formula  space group  functional  elastic stiffness C13 [GPa]
Al4Au4Hf  No. 87  ML-r2SCAN  93
V5Ge  No. 165  ML-r2SCAN  129
AlHf4N2  No. 63  ML-r2SCAN  117
CaMn2O4  P-62m  ML-r²SCAN+U  80
Al3AuZr2  No. 166  ML-r2SCAN  78
Mo3KSe3  No. 176  ML-r2SCAN  14
BaC2  No. 15  ML-r2SCAN  32
CaCe7Zn7In8Ga  P3121  ML-r2SCAN  34
AuPt2PdSr6  No. 146  ML-r2SCAN  24
Zr4Rb5GeF25  No. 147  ML-r2SCAN  22
Mg3PdAu2  P4/mmm  ML-r2SCAN  85
ScZn6Al6  Immm  ML-r2SCAN  64
InY7Se5  No. 12  ML-r²SCAN+rVV10  49
Ba5Sr4Al3  P-1  ML-r2SCAN  8
ScSb6Zn5  No. 65  ML-r2SCAN  46
argyrodite-type TaAg7S6  No. 7  ML-r2SCAN  41